Machine-learning estimates, not calculations

Au(110) (Fm3̄m)/NiCl₂(0001) (R3̄m) interface by ML-predicted r2SCAN+rVV10 (remark: this method failed a lab check: work of separation) → ideal work of separation 0.42 J m-2
C2/m Al2O3(100) on R-3m Ba2NF(01-12) by ML-predicted r2SCAN+rVV10 → ideal work of separation 0.36 J m-2